Compound, Symmetry, Functional, Remark, Result
LaAuAl, R-3m, ML-r²SCAN, -, plasma frequency ω_p 3.44 eV
amorphous Sn0.66Ga0.2Mg0.14O1.76, -, ML-r2SCAN+rVV10, a learned potential made the glass, density ρ 6.05 g/cm^3